Approximate values: calculated results with some random noise added.

The approximate r2SCAN+rVV10 with HSE06 band edges result for the Schottky barrier to the conduction band of monolayer α-In2Se3 (octahedral In down) on TiN(110) (remark: the sheet didn't stay whole; this method failed a lab check: a barrier's change between two contacts, against spectra) is about 0.3 eV.
Based on approximate DFT-r2SCAN, the lowest energy found at a separation of 4.57 Å relative to the nearest-neighbor pair (charge state +1) for F on the O site neighboring Ti on the Zr site in m-ZrO2 is estimated at 0.11 eV.
If approximate DFT-HSE06 is used for C on the O site neighboring Ti on the Hf site in ferroelectric orthorhombic HfO2, the resulting metastable (3+/2+) triple donor level below the conduction band is about 3.98 eV.
Result for C on O's site next to Ge on Zr's site in monoclinic ZrO2 (P21/c) (remark: some electrons of C_O–Ge_Zr(-4) may be the host's own), approximate DFT-HSE06 level, (2-/4-) transition level below the conduction band: about 0.4 eV.
Within approximate DFT-HSE06, the Eb (neutral pair from neutral constituents, positive means attraction) for C on Si's site next to interstitial Li in diamond cubic Si (Fd-3m) comes to -0.45 eV.
With approximate DFT-HSE06, the (0 0 1) in-plane migration barrier for migration of the Cl interstitial in ordered In0.5Ga0.5As (P-4m2, ordered zinc-blende, singly negative) (remark: The lowest form's or the saddle's largest moves, in the smaller cell and then in HSE06, add up to over 0.8 Å, so HSE06's value is less sure) is about 0.89 eV.
Property: barrier to migration in the [0 1 0] direction; system: migration of the Co interstitial in InGaZnO4 (P2/m, ordered crystalline, doubly positive, unpaired electrons: 3); approximate DFT-HSE06 value: about 0.4 eV.
The short answer is that the approximate DFT-r2SCAN segregation energy from bulk Si0.5Ge0.5 for substitutional Te on Ge or Si sites at the Si0.5Ge0.5/Ge(001) interface (0.78×10¹⁴ per cm²) (remark: the alloy is an ordered stand-in) is about 0.12 eV.
